Estimates for ideal, clean interfaces

Formula; Method; Remark; Work of separation [J/m²]
CeO₂(111) with a TaTe₂(20-1) overlayer; surrogate r2SCAN+rVV10; this method failed a lab check: work of separation; 0.4
Pm-3m LuMg(110) on P63/mmc Cd(0001); surrogate r2SCAN+rVV10; -; 1.9
AlAsO₄(01-12) with a ZrS₃(001) overlayer; surrogate r2SCAN+rVV10; -; 0.3
Hf(0001) in contact with Ti₂N(101); surrogate r2SCAN+rVV10; this method has passed no lab check, and failed one on pairs that react; 3.8
KLaS₂(10-11) with a Ni(111) overlayer; surrogate r2SCAN+rVV10; this method failed a lab check: work of separation; 1.4
I4/mmm SrGa4(101) on Cmcm Zr3AlN(001); surrogate r2SCAN+rVV10; -; 2.6
Er₂O₂Se(0001) with a HfTe₂(0001) overlayer; surrogate r2SCAN+rVV10; this method failed a lab check: work of separation; 0.4
Nb₃Pt(110) with an YPt₃(110) overlayer; surrogate r2SCAN+rVV10; -; 5.2
Ca₂SnO₄(010) with a ZrN(100) overlayer; surrogate r2SCAN+rVV10; this method failed a lab check: work of separation; 2.5
La(111) in contact with CaF₂(111); surrogate r2SCAN+rVV10; this method failed a lab check: a work of adhesion's change between two substrates; 0.6
Pm-3m NbIr3(110) on Cmcm NiB(111); surrogate r2SCAN+rVV10; -; 4.5
Pd(100) with a SrPd₂(111) overlayer; surrogate r2SCAN+rVV10; -; 2.6
LaCuOS(102) with an Ag₂O(110) overlayer; surrogate r2SCAN+rVV10; -; 1.5
CoPt(100) with a Rh₂P(100) overlayer; surrogate r2SCAN+rVV10; -; 4.2
LuS(100) with a CuMnAs(100) overlayer; surrogate r2SCAN+rVV10; -; 1.6
TiN(100) with an ErAs(100) overlayer; surrogate r2SCAN+rVV10; -; 1.1
Rb₂Se(111) with a MgO(100) overlayer; surrogate r2SCAN+rVV10; -; 0.2
Nb₃B₂(110) with a cubic TaN(100) overlayer; surrogate r2SCAN+rVV10; -; 4
BAs(110) with a ScRh₃(110) overlayer; surrogate r2SCAN+rVV10; this method failed a lab check: work of separation; 3.6
Ti₃InN(100) with a Nb(110) overlayer; surrogate r2SCAN+rVV10; -; 3.8
ZnGa₂O₄(110) with an AlAs(110) overlayer; surrogate r2SCAN+rVV10; -; 1.8
Sr₂SnS₄(100) with a TiSi₂(010) (Cmcm) overlayer; surrogate r2SCAN+rVV10; this method failed a lab check: work of separation; 1.5
Pnma SrNbO3(010) on P42/ncm AuBr(001); surrogate r2SCAN+rVV10; this method failed a lab check: work of separation; 1
HfW₂(100) with a Ru₄Si₃(001) overlayer; surrogate r2SCAN+rVV10; -; 5.3
P-62m Pt2Ge(10-10) on Im-3m Mo(100); surrogate r2SCAN+rVV10; -; 4.8
RbN₃(001) with a LaRh(001) overlayer; surrogate r2SCAN+rVV10; this method failed a lab check: work of separation; 0.8
ZrB₁₂(111) with a FePt(101) overlayer; surrogate r2SCAN+rVV10; -; 4.7
RuO₂(110) with a TiW(110) [bcc (110)] overlayer; surrogate r2SCAN+rVV10; -; 5.2
TlBiS₂(0001) with a cubic GeTe(111) overlayer; surrogate r2SCAN+rVV10; -; 0.5
SrCaSn(100) with a ZnP₂(001) overlayer; surrogate r2SCAN+rVV10; -; 1.1
Ni₃Sn₄(001) with a W₂B(001) overlayer; surrogate r2SCAN+rVV10; -; 4.1
Cmcm BaPd(111) on Cmcm ScGe(001); surrogate r2SCAN+rVV10; -; 1.6